tetragonal Ga10Cu5Pt2Rh in I422, tetragonal was studied in ML-r2SCAN, where its K equals 125 GPa.

trigonal ordered TiSe0.5Te1.5 in P-3m1, trigonal was studied in ML-r2SCAN, where its E_coh per atom equals 4.08 eV atom⁻¹.

orthorhombic SrCaZnSbAs in Cmc21, orthorhombic was studied in ML-r2SCAN+rVV10, where its estimated spin-orbit-corrected direct band-gap energy equals 0.64 eV.

Within ML-r2SCAN, MnCoRhPt in F-43m is found to have a transverse wave speed c_T of 2.56 km s⁻¹.

Within ML-r2SCAN, Ca6Sc2Nb3GaO18 in C2221 is found to have a strongest infrared line wavenumber of 252 cm-1.

amorphous Ti43Fe38La19 oxide was studied in ML-r2SCAN+rVV10 (remark: a learned potential made the glass), where its average coordination number of the cations equals 5.82.

Within ML-r2SCAN, orthorhombic Ti2RuO6 in Pbcn, orthorhombic is found to have a highest magnetic moment on any atom of 1.03 Bohr magnetons.

BaSiN2 in Cmce was studied in ML-HSE06, where its Δn equals 0.068.